These calculated values have been blurred a little, so none is exact

At the approximate HSE06 level, the Ta_Hf-Y_Hf pair in polar orthorhombic HfO2 shows a E(0/-1) − E_VBM of 4.88 eV. At the approximate HSE06 level, the C_O-La_Al pair in alpha-Al2O3 (R-3c) (remark: C_O–La_Al(-2) has rearranged away from the named sites) shows a binding energy of the pair in charge state -2 of 0.58 eV.